Q: What does ML-HSE06 with spin–orbit coupling give for the Al$_{0.4375}$Ga$_{0.5625}$As–Ge heterointerface, pseudomorphic on InP(001)?
A: The predicted second layer's gap is 0.315 eV.

Q: What does ML-r2SCAN give for Lu$_{2}$Ir$_{17}$ in C2/c?
A: The reflectance (dip in reflectance) is 63.5 %.

Task: estimate the ML-r2SCAN result for Sc3Ag4Sn2 in C2/m.
Answer: resistivity times mean free path along best axis 17.5 ×10⁻¹⁶ Ω m²

Q: What does ML-r2SCAN give for Ca$_{3}$Ga$_{4}$C$_{6}$ in P6/mmm?
A: The density is 3.96 g/cm³.

Task: estimate the ML-r2SCAN result for Sc$_{4}$PtSnO in Cmcm.
Answer: daylight through a 10 nm film 28.3 %

Task: estimate the ML-r2SCAN result for La$_{6}$Zn$_{5}$Sn in Pbam.
Answer: lowest plasma frequency 2.12 eV

Q: What does ML-r²SCAN+rVV10 with HSE06 band edges give for trigonal La$_{2}$O$_{2}$S (01$\bar{1}$1) grown on cubic TmNiSb (110), lattice match 2 (remark: 4f levels left out)?
A: The conduction offset (film less substrate) is 0.70 eV.

Task: estimate the ML-r2SCAN result for SrAuTiSn$_{2}$ in I$\bar{4}$m2.
Answer: cohesive energy with spin-orbit coupling 3.73 eV/atom

Q: What does ML-r²SCAN with spin–orbit coupling give for K3Ba6Na5PN2Cl11 in P-1?
A: The conduction spin splitting coefficient α is 0.0000 eV Å.

Task: estimate the ML-r2SCAN result for Sr$_{4}$Lu$_{2}$Se$_{4}$S$_{3}$ in P1.
Answer: Debye temperature of the mean phonon frequency 273 K

Q: What does ML-r2SCAN give for AlTaO$_{4}$(112) surface in I$\bar{4}$ (from the bulk band edges)?
A: The electron affinity is 3.53 eV.

Task: estimate the ML-r²SCAN+U and HSE06 result for Sr$_{2}$Mo$_{3}$O$_{8}$ in P6$_{3}$mc.
Answer: total infrared intensity 10861 km/mol